Estimated by a model fitted to DFT

Si2N2O (Cmc21), Mo migration by the interstitial mechanism, orthorhombic, charge +1 | ML-predicted HSE06 | migration barrier: 0.54 eV
monoclinic zirconia (P21/c), Ti on the Zr site paired with K on the Zr site | surrogate HSE06 | complex binding energy (positive = bound) for (K_Zr–Ti_Zr)′′′′ from K_Zr′′′ + Ti_Zr′: -0.2 eV